{"formula": "amorphous ZrO₂-SnO₂-In₂O₃-SiO₂ (molar ratio 42.7:32.6:12.4:12.4)", "xc": "ML-r2SCAN+rVV10", "remark": "a learned potential made the glass", "density [g/cm³]": 5.73}
{"formula": "amorphous Hf₀.₇Y₀.₁₆La₀.₁₄O₁.₂₆N₀.₄", "xc": "ML-r2SCAN+rVV10", "remark": "a learned potential made the glass", "density [g/cm³]": 8.45}